# Estimates from a network trained on simulations for possibly hypothetical materials (not first-principles results)

- amorphous SiO2/HfO2 with an oxide layer of 75% Mo and 25% Be: ML-DFT-r2SCAN (remark: a learned potential made the glass; this method failed a lab check; the HfO2 is largely crystalline) ΔV_th -0.121 V
- SrAu2InSn (Imm2): ML-DFT-r2SCAN B_0 66 GPa
- Zr3Rh deposited on amorphous HfO2, interfacial oxygen 7 nm⁻²: ML-DFT-r2SCAN (remark: a learned potential made the glass) work of separation W_sep without relaxation 3.54 J m-2
- AlAs (110)–V2C interface: ML-DFT-r2SCAN interfacial energy γ 1.74 J m-2
- Mn3MoN4 (P-43m), neutral Mo monovacancy (V(Mo)), molybdenum chemical potential at its upper limit: ML-DFT-r2SCAN E_f 4.56 eV
- ordered Sr0.75Ca0.25B2O4 (Cc): ML-DFT-r2SCAN (remark: without LO-TO splitting) highest-frequency Γ mode without LO–TO splitting 1554 cm^-1
- Ba24AuZr5O36(12-1) surface (P1): ML-DFT-r2SCAN surface formation energy 0.67 J m-2
- RbPbBiO3 (P3221), (10-10) surface: ML-DFT-r2SCAN ionization potential 4.52 eV
- tetragonal CuAl2 (110) on a trigonal CaZn2P2 (0001) substrate: ML-r2SCAN+rVV10 with HSE06 band edges (remark: this method failed a lab check) n-SBH 0.90 eV
- bilayer of RhNiS5: ML-r2SCAN+rVV10 (remark: this method failed a lab check) interfacial work of separation 0.524 J m-2
- a-Sr0.56Si0.39Ti0.05O0.844N0.397: an ML model of a learned potential ρ 3.89 g/cm³
- amorphous Si66Sc20Mg14 oxide: ML-DFT-r2SCAN (remark: a learned potential made the glass) formation energy E_f -3.05 eV atom⁻¹